Neural-network predictions (not calculations).

ML-DFT (r2SCAN) run on RhSi in Immm finished: electrical resistivity at 300 K = 26.3 μΩ cm
ML-DFT (PBEsol) run on Pd8B2Sb in C2/m, monoclinic finished: electrical resistivity at 300 K = 16.2 μΩ cm